Machine-learning estimates for known or invented materials (not calculations)

ML-r²SCAN gives crystalline NbAuN2 on amorphous Al2O3 (remark: a learned potential made the glass) a work of separation W_sep without relaxation of 1.44 J/m².
ML-r²SCAN gives largely disordered Al3Ru on top of a-HfO2, with 4.5 O/nm² at the interface (remark: a learned potential made the glass) a work of separation W_sep without relaxation of 3.59 J/m².
ML-r²SCAN predicts that Sn3Ca on top of a-SiO2 (remark: a learned potential made the glass) has a work of separation W_sep without relaxation of 0.98 J/m².
ML-r²SCAN gives Ba3Ta on top of a-HfO2, with 2 O/nm² at the interface (remark: a learned potential made the glass) a work of separation W_sep without relaxation of 2.66 J/m².